These calculated values have been blurred a little, so none is exact

Q: What does approximate HSE06 give for the C_Al-V_Al complex in α-Al2O3 (remark: C_Al–v_Al(-4) may not be converged; C_Al–v_Al(-5) may not be converged)?
A: The -4/-5 level, VBM-referenced is 7.03 eV.

Task: estimate the approximate HSE06 result for Li on the Zn sublattice immediately neighbouring Cu on the Zn sublattice in wurtzite ZnO.
Answer: ε(0/-1) above the valence band maximum 1.02 eV

Task: estimate the approximate HSE06 result for a nearest-neighbor pair of the oxygen vacancy and a titanium atom occupying a hafnium site in hafnon, HfSiO4.
Answer: location of ε(0/-1) above the valence band edge 3.58 eV

Task: estimate the approximate HSE06 result for substitutional Al on the Hf sublattice in HfZrO4 (space group Pc) (an ordered alloy) (remark: the host may rearrange around Al_Hf(+1)).
Answer: ε(+1/0) referenced to the valence band edge 0.31 eV

Q: What does approximate HSE06 give for the nearest-neighbour pair of P on the S sublattice and the S vacancy in bulk 2H-MoS2 (remark: P_S–v_S(-2) has its parts in two layers)?
A: The -1/-2 thermodynamic level (from VBM) is 1.6 eV.

Q: What does approximate HSE06 give for a nearest-neighbor pair of Y in place of one Hf atom and a Sn_Hf substitution in monoclinic HfO2?
A: The thermodynamic charge transition level (+1/0) from the valence band is 0.43 eV.

Task: estimate the approximate HSE06 result for the Ga vacancy directly beside Ca substituting for Ga in β-Ga2O3 (remark: Ca_Ga–v_Ga(0) can rearrange into a lower defect; Ca_Ga–v_Ga can rearrange into a lower defect).
Answer: transition level above valence band (0/-1) 2.01 eV

Q: What does approximate HSE06 give for a nearest-neighbor pair of a H atom at an interstitial site and a vacant O site in rock-salt MgO (remark: the atom fills the vacancy)?
A: The transition level for +3/+1 relative to the VBM is 0.24 eV.

Q: What does approximate HSE06 give for the C_O substitutional defect as a nearest neighbour of one Nb atom in place of a host Zr atom in monoclinic ZrO2 (space group P21/c) (remark: C_O–Nb_Zr(+7) may not be converged; the host may rearrange around C_O–Nb_Zr(+5); C_O–Nb_Zr(+5) may not be converged)?
A: The transition level for +7/+5 relative to the VBM is 1.85 eV.

Q: What does approximate HSE06 give for Se at a Si site in c-Si?
A: The energy of the +2/+1 transition above the valence band top is 0.49 eV.

Q: What does approximate HSE06 give for a nearest-neighbor pair of P replacing a Si atom and F substituting for C in 4H-SiC?
A: The thermodynamic charge transition level (+3/+2) from the valence band is -0.04 eV.

Task: estimate the approximate HSE06 result for a C atom occupying a Si site in alpha-quartz SiO2 (space group P3221) (remark: some electrons of C_Si(-2) may be the host's own; the host may rearrange around C_Si(-2)).
Answer: ε(0/-2) − E_V 7.89 eV